Learned estimates of DFT results

Q: What does ML-r2SCAN give for AlGdO3 (P-62c)?
A: The electronic permittivity is 3.93.

Q: What does ML-HSE06 give for ScTaS4 (I41/amd)?
A: The electronic permittivity is 7.62.

Q: What does ML-r2SCAN give for GeTeO5 (C2/c)?
A: The electronic permittivity is 3.50.

Task: estimate the ML-r2SCAN result for Ag2InFeO4 (P-3m1).
Answer: electronic permittivity 6.22

Task: estimate the ML-HSE06 result for Ga2SbPb3Cl7O4 (P-1).
Answer: electronic permittivity 3.93

Task: estimate the ML-HSE06 result for BaMoAsO6 (P312).
Answer: electronic permittivity 3.83

Q: What does ML-r2SCAN give for Li6GeWS8 (P63mc)?
A: The electronic permittivity is 3.90.

Task: estimate the ML-r2SCAN+U and HSE06 result for Sr3MnCu6O16 (P-1).
Answer: electronic permittivity 5.54

Task: estimate the ML-r2SCAN result for CaAuGa3O7 (P21).
Answer: electronic permittivity 3.77

Task: estimate the ML-HSE06 result for RbK2HgF6 (P21/c).
Answer: electronic permittivity 2.24

Task: estimate the ML-r2SCAN result for cubic perovskite RbTaO3.
Answer: electronic permittivity 5.14

Q: What does ML-r2SCAN give for PbGe3O7 (P21/m)?
A: The electronic permittivity is 4.08.

Q: What does ML-r2SCAN give for Ge33C31 (Pm)?
A: The electronic permittivity by r2SCAN is 8.2.

Q: What does ML-HSE06 give for Sr5Al2Si2N8 (P-1)?
A: The electronic permittivity is 4.59.

Q: What does ML-HSE06 give for BeGeN2 (Pna21)?
A: The electronic permittivity is 4.78.

Task: estimate the ML-r2SCAN and r2SCAN+rVV10 result for La3CuSiSe7 (P63).
Answer: electronic permittivity 7.56